# Neural-network predictions for real and hypothetical materials

| Formula | Symmetry | Case | Theory | VBM depth below vacuum [eV] |
|---|---|---|---|---|
| O6Se2Te | P2_1 | (10-3) facet | ML-r2SCAN+rVV10 | 6.80 |